{"compound": "C3Cr2Mo2", "space_group": "R-3m", "system": "neutral V_C center, under carbon-rich conditions", "method": "ML-DFT-r2SCAN", "formation energy [eV]": 0.40}
{"compound": "WGe3S8", "space_group": "P-6m2", "system": "neutral S vacancy, S-rich", "method": "ML-r²SCAN+rVV10", "formation energy [eV]": 1.43}
{"compound": "Ni3Sr3Zn", "space_group": "Cmcm", "system": "neutral V_Sr center, under strontium-rich conditions", "method": "ML-DFT-r2SCAN", "formation energy [eV]": 1.51}
{"compound": "AuBa2Ga4Ge3", "space_group": "P-4m2", "system": "neutral V_Ga center, under gallium-rich conditions", "method": "ML-DFT-r2SCAN", "formation energy [eV]": 0.19}
{"compound": "FeMnSn4", "space_group": "I4/mcm", "system": "neutral V_Sn center, under tin-rich conditions", "method": "ML-DFT-r2SCAN", "formation energy [eV]": 0.85}
{"compound": "MgH4C4O6", "space_group": "P21", "system": "neutral V_H center, under hydrogen-rich conditions", "method": "ML-r²SCAN+rVV10", "formation energy [eV]": 2.55}
{"compound": "Zr2SiSe", "space_group": "P63/mmc", "system": "neutral Se vacancy, Se-rich", "method": "ML-r²SCAN+rVV10", "formation energy [eV]": 4.55}
{"compound": "Cd2GeSe4", "space_group": "I-42m", "system": "neutral V_Ge center, under germanium-rich conditions", "method": "ML-DFT-r2SCAN", "formation energy [eV]": 3.17}
{"compound": "Ba2Hf3S8", "space_group": "C2/m", "system": "neutral V_S center, under sulfur-rich conditions", "method": "ML-r²SCAN+rVV10", "formation energy [eV]": 4.36}
{"compound": "Ti5Hg3", "space_group": "P63/mcm", "system": "neutral Ti vacancy, Ti-rich", "method": "ML-DFT-r2SCAN", "formation energy [eV]": 1.52}
{"compound": "BaCa7Mn4O20Zn4", "space_group": "P2", "system": "neutral V_O center, under oxygen-rich conditions", "method": "ML-DFT-r2SCAN", "formation energy [eV]": 2.89}
{"compound": "GeNb2Ti", "space_group": "Cmcm", "system": "neutral V_Nb center, under niobium-rich conditions", "method": "ML-DFT-r2SCAN", "formation energy [eV]": 2.51}
{"compound": "AsNd6Se3", "space_group": "P21/m", "system": "neutral V_Se center, under selenium-rich conditions", "method": "ML-DFT-r2SCAN", "formation energy [eV]": 4.69}
{"compound": "P4Sr5", "space_group": "Cmce", "system": "neutral V_Sr center, under strontium-rich conditions", "method": "ML-r²SCAN+rVV10", "formation energy [eV]": 3.74}
{"compound": "Cd3Se4Sn", "space_group": "I-42m", "system": "neutral V_Se center, under selenium-rich conditions", "method": "ML-DFT-r2SCAN", "formation energy [eV]": 2.40}
{"compound": "BaCdTe2", "space_group": "P4/nmm", "system": "neutral V_Cd center, under cadmium-rich conditions", "method": "ML-r²SCAN+rVV10", "formation energy [eV]": 1.88}
{"compound": "GeO4Tc", "space_group": "P2/c", "system": "neutral V_Ge center, under germanium-rich conditions", "method": "ML-DFT-r2SCAN", "formation energy [eV]": 6.32}
{"compound": "CuFSeSr", "space_group": "P4/nmm", "system": "neutral V_Sr center, under strontium-rich conditions", "method": "ML-DFT-r2SCAN", "formation energy [eV]": 5.12}
{"compound": "Cu6Mg12Sn", "space_group": "Im-3", "system": "neutral V_Sn center, under tin-rich conditions", "method": "ML-DFT-r2SCAN", "formation energy [eV]": 2.20}
{"compound": "NScZr2", "space_group": "P63/mmc", "system": "neutral V_Sc center, under scandium-rich conditions", "method": "ML-DFT-r2SCAN", "formation energy [eV]": 2.95}
{"compound": "sodium carbide", "space_group": "Immm", "system": "neutral V_C center, under carbon-rich conditions", "method": "ML-DFT-r2SCAN", "formation energy [eV]": 2.16}
{"compound": "N2V3", "space_group": "R-3c", "system": "neutral Vac_N center, under nitrogen-rich conditions", "method": "ML-DFT-r2SCAN", "formation energy [eV]": 2.57}
{"compound": "SrPdV2O8", "space_group": "P-3m1", "system": "neutral O vacancy, O-rich", "method": "ML-r²SCAN+U", "formation energy [eV]": 1.66}
{"compound": "GaNTi2 MAX phase", "system": "neutral V_Ga center, under gallium-rich conditions", "method": "ML-DFT-r2SCAN", "formation energy [eV]": 2.83}
{"compound": "As2Ga4In2P3Sb", "space_group": "P-1", "system": "neutral V_Sb center, under antimony-rich conditions", "method": "ML-r²SCAN+rVV10", "formation energy [eV]": 2.54}
{"compound": "Ga4B6O15", "space_group": "R3", "system": "neutral B vacancy, B-rich", "method": "ML-DFT-r2SCAN", "formation energy [eV]": 9.62}
{"compound": "Sr2InWO6", "space_group": "P21/c", "system": "neutral O vacancy, O-rich", "method": "ML-r²SCAN+U", "formation energy [eV]": 4.94}
{"compound": "BeCO3", "space_group": "P63/m", "system": "neutral O vacancy, O-rich", "method": "ML-DFT-r2SCAN", "formation energy [eV]": 4.94}
{"compound": "vanadium disulfide", "space_group": "P-3m1", "system": "neutral Vac_S center, under sulfur-rich conditions", "method": "ML-r²SCAN+rVV10", "formation energy [eV]": 1.11}
{"compound": "SrGe2P2", "space_group": "P42mc", "system": "neutral Sr vacancy, Sr-rich", "method": "ML-DFT-r2SCAN", "formation energy [eV]": 3.88}
{"compound": "TlTiTaO5", "space_group": "Pnma", "system": "neutral Ta vacancy, Ta-rich", "method": "ML-DFT-r2SCAN", "formation energy [eV]": 14.58}
{"compound": "Bi3AlO6", "space_group": "R3m", "system": "neutral O vacancy, O-rich", "method": "ML-HSE06+D3", "formation energy [eV]": 3.21}